According to ML-r2SCAN+rVV10, Pt(001) on KBr(001) (rock salt structure) (remark: this method failed a lab check) has a reversible work per unit area to separate the interface into two free surfaces of 0.63 J m⁻².
According to ML-r2SCAN+rVV10, the Ru(0001)–Ni2B(112) (CuAl2 type) interface (remark: this method failed a lab check) has a reversible work per unit area to separate the interface into two free surfaces of 4.71 J m⁻².
At the ML-r2SCAN+rVV10 level, the Sn(100)–Ga-terminated Ti2GaC(0001) (211 MAX type) interface (remark: this method failed a lab check) shows a reversible work per unit area to separate the interface into two free surfaces of 1.47 J m⁻².